Estimated by a model fitted to DFT

[ML-r²SCAN+rVV10] P63/mmc Ru(10-10) on I4/m Nb5Te4(110): work of separation (WoS) = 2.65 J m⁻²
[ML-r²SCAN+rVV10] Pb (111) [Fm-3m] with a CaAg (111) [Cmcm] overlayer: work of separation (WoS) = 1.22 J m⁻²
[ML-r²SCAN+rVV10] WC (10-10) [P-6m2] with a Pb (110) [Fm-3m] overlayer: work of separation (WoS) = 1.62 J m⁻²
[ML-r²SCAN+rVV10] B-terminated TiB2 (0001) (aluminium diboride type) with a Ce (001) overlayer (remark: this method has passed no lab check, and failed one on pairs that react): interfacial cleavage energy = 5.1 J m⁻²
[ML-r²SCAN+rVV10] BP (111)B [F-43m] with a LaSb (100) [Fm-3m] overlayer (remark: this method failed a lab check: work of separation): work of separation (WoS) = 1.18 J m⁻²
[ML-r²SCAN+rVV10] La2TiO5 (001) [Pnma] with a Co2AlSi2 (01-11) [P-3m1] overlayer (remark: this method failed a lab check: work of separation): work of separation (WoS) = 1.78 J m⁻²
[ML-r²SCAN+rVV10] NdGaO3 (001) [Pnma] with a TaO2 (101) [P42/mnm] overlayer (remark: this method failed a lab check: work of separation): work of separation (WoS) = 2.3 J m⁻²
[ML-r²SCAN+rVV10] Cmcm Sr3Sn2O7(100) on Pm-3m RbGeI3(110): work of separation (WoS) = 0.25 J m⁻²
[ML-r²SCAN+rVV10] NiSi2 (111) (fluorite type) with a CoAl (110) overlayer (remark: this method has passed no lab check, and failed one on pairs that react): interfacial cleavage energy = 3.11 J m⁻²
[ML-r²SCAN+rVV10] HgCdTe2 (100) [P-4m2] [zincblende (110)] with a CdSnP2 (110) [I-42d] overlayer: work of separation (WoS) = 0.54 J m⁻²
[ML-r²SCAN+rVV10] Pm-3m HoHg(100) on R-3 Pd20Te7(11-20): work of separation (WoS) = 3.45 J m⁻²
[ML-r²SCAN+rVV10] NaTaO3 (010) (orthorhombic perovskite type) with an Ag (111) overlayer (remark: this method failed a lab check: a work of adhesion's change between two substrates): interfacial cleavage energy = 0.52 J m⁻²
[ML-r²SCAN+rVV10] CuInO2 (01-12) [R-3m] with a CdS (10-10) [P63mc] overlayer: work of separation (WoS) = 0.67 J m⁻²
[ML-r²SCAN+rVV10] Pcca BiGaO3(100) on P42/nmc HfO2(001): work of separation (WoS) = 1.97 J m⁻²
[ML-r²SCAN+rVV10] LiCoO2 (0001) [R-3m] with a FeP2 (001) [Pnnm] overlayer: work of separation (WoS) = 1.25 J m⁻²
[ML-r²SCAN+rVV10] LiPd (10-10) [P-6m2] with an Ag (111) [Fm-3m] overlayer: work of separation (WoS) = 2.45 J m⁻²
[ML-r²SCAN+rVV10] Er (10-11) [P63/mmc] with a TiSi2 (010) [Cmcm] overlayer: work of separation (WoS) = 3.47 J m⁻²
[ML-r²SCAN+rVV10] Pm-3m ScPt(110) on Pm-3m YB6(110): work of separation (WoS) = 3.08 J m⁻²
[ML-r²SCAN+rVV10] B-terminated AlB2 (0001) (aluminium diboride type) with a Ni (001) overlayer (remark: this method has passed no lab check, and failed one on pairs that react): interfacial cleavage energy = 4.36 J m⁻²
[ML-r²SCAN+rVV10] RuAl(110) on CoSi2(110) (fluorite structure) (remark: this method has passed no lab check, and failed one on pairs that react): interfacial cleavage energy = 4.24 J m⁻²
[ML-r²SCAN+rVV10] MoC (10−11) (tungsten carbide type) with a Cd (0001) overlayer (remark: this method has passed no lab check, and failed one on pairs that react): interfacial cleavage energy = 2 J m⁻²
[ML-r²SCAN+rVV10] P21/c Pt5Se4(001) on P6/mmm ThNi2(10-10): work of separation (WoS) = 2.62 J m⁻²
[ML-r²SCAN+rVV10] BeTe (110) [F-43m] with an Ag (100) [Fm-3m] overlayer (remark: this method failed a lab check: work of separation): work of separation (WoS) = 0.77 J m⁻²
[ML-r²SCAN+rVV10] P63/mcm Y5Si3(10-10) on I41/amd Mo2N(001): work of separation (WoS) = 3.07 J m⁻²